Cr$_2$P$_4$S$_{13}$ (P$\bar{1}$) by ML-r²SCAN+rVV10 => volume dependence of the magnetic moment, ∂ln m/∂ln V 0.12
TaCu$_6$Ag$_3$W$_2$O$_{14}$ (I$\bar{4}$m2) by ML-r²SCAN+U => volume dependence of the magnetic moment, ∂ln m/∂ln V 0.14